Estimated by a model fitted to DFT

{"compound": "fluorite CaF2", "system": "Y on the Ca site next to Zn replacing a Ca atom", "method": "surrogate HSE06", "E_B (neutral) [eV]": 1.31}
{"compound": "2H-WS2", "space_group": "P63/mmc", "system": "In_W-F_i pair", "method": "surrogate HSE06", "remark": "shallow levels aren't counted", "position of the -2/-3 level above the VBM [eV]": 0.99}
{"compound": "wurtzite ZnO", "system": "B_Zn-In_Zn complex", "method": "ML-predicted HSE06", "complex binding energy for total charge +2 [eV]": -0.36}
{"compound": "Sc2O3", "system": "S_O–V_O complex [+2], bixbyite", "method": "ML-HSE06", "migration enthalpy [eV]": 1.92}
{"compound": "α-Al2O3", "system": "Li_i interstitial beside gallium replacing an aluminum atom", "method": "surrogate HSE06", "charge-neutral pair binding energy [eV]": 1.21}
{"compound": "InGaZnO4", "space_group": "P2/m", "system": "F on O's site next to S on O's site, an ordered alloy", "method": "ML-HSE06", "remark": "shallow levels aren't counted", "+5/+3 charge-state transition energy above the VBM [eV]": 0.23}
{"compound": "monoclinic HfO2", "system": "Sr at a site normally held by Hf directly beside one Si atom in place of a host O atom", "method": "estimated HSE06", "binding energy of the pair in charge state -4 [eV]": -0.85}
{"compound": "α-quartz SiO2", "system": "first-neighbour pair formed by Ge substituting for Si and an interstitial Fe atom", "method": "ML-predicted HSE06", "binding energy, neutral complex from neutral partners [eV]": 0.49}
{"compound": "AlN", "space_group": "P63mc", "system": "diffusing He interstitials with charge +2, wurtzite", "method": "surrogate r2SCAN", "migration barrier [eV]": 1.58}
{"compound": "tetragonal SrTiO3", "system": "Lu at a site normally held by Sr adjacent to an extra Ni atom between lattice sites", "method": "ML-estimated HSE06", "neutral-state association energy [eV]": 0.08}
{"compound": "wurtzite GaN", "system": "complex of a K_i interstitial and a manganese interstitial", "method": "estimated HSE06", "complex binding energy, K_i(+1) + Mn_i(+1) → K_i–Mn_i(+2) [eV]": -0.15}
{"compound": "SiC", "system": "Co on the Si site paired with a Si vacancy in charge state +1, 3C", "method": "ML-predicted r2SCAN", "energy barrier for diffusion (excluding formation) [eV]": 5.49}
{"compound": "bixbyite Y2O3", "system": "As_O substitutional defect immediately neighbouring one Mn atom in an interstitial position", "method": "ML-HSE06", "remark": "shallow levels aren't counted", "ε(0/-1) referenced to the valence band edge [eV]": 4.21}
{"compound": "cubic GaSb", "system": "Zn_Ga-Zr_Ga complex", "method": "ML-predicted HSE06", "neutral-state association energy [eV]": 1}
{"compound": "zinc-blende GaAs", "system": "nearest-neighbor pair of a Sc_Ga substitution and an I atom occupying an As site", "method": "ML-HSE06", "remark": "shallow levels aren't counted", "transition level above valence band (+2/0) [eV]": 1.22}
{"compound": "zinc-blende AlAs", "system": "+3 state of vacancy-mediated Cl_As (V_As partner)", "method": "estimated r2SCAN", "hopping barrier for long-range diffusion [eV]": 2.41}
{"compound": "C", "space_group": "Fd-3m", "system": "Cl on C's site next to N on C's site", "method": "ML-estimated HSE06", "binding energy (positive if they attract) (Fermi level at mid-gap) [eV]": 2.66}
{"compound": "Ti", "system": "N_Ti with a neighbouring V_Ti, hcp", "method": "ML-r2SCAN", "migration barrier [eV]": 1.55}
{"compound": "SnO2", "space_group": "P42/mnm", "system": "bromine migration by the interstitial mechanism, rutile, charge +1", "method": "ML-estimated r2SCAN", "migration barrier [eV]": 0.54}
{"compound": "2H-WSe2", "system": "nearest-neighbor pair of Sc substituting for W and F in place of one Se atom", "method": "surrogate HSE06", "binding energy (positive if they attract) (F_Se(+1) + Sc_W(-2) → F_Se–Sc_W(-1)) [eV]": 1.98}
{"compound": "diamond cubic Si", "space_group": "Fd-3m", "system": "nearest-neighbour pair of a single O interstitial and an interstitial Mn atom", "method": "ML-estimated HSE06", "remark": "shallow levels aren't counted", "location of ε(+2/+1) above the valence band edge [eV]": 0.2}
{"compound": "zinc-blende SiGe", "space_group": "F-43m", "system": "F at an interstitial site with the O interstitial as its nearest neighbour, an ordered alloy", "method": "ML-predicted HSE06", "binding energy (positive if they attract) (between neutral defects) [eV]": 0.48}
{"compound": "β-Ga2O3", "system": "complex of substitutional hafnium on the gallium sublattice and molybdenum in place of one gallium atom", "method": "estimated HSE06", "binding energy of the +2 complex [eV]": -0.32}
{"compound": "Si2N2O", "space_group": "Cmc21", "system": "migration of interstitial I, orthorhombic, charge -1", "method": "surrogate HSE06", "diffusion barrier [eV]": 0.74}